At the ML-r2SCAN level, a-SiO2/a-HfO2 (oxide layer: 50% Ca + 50% Ra) (remark: a learned potential made the glass; this method failed a lab check; the HfO2 is largely crystalline) shows a threshold-voltage change (ΔVTH) of -1.05 V.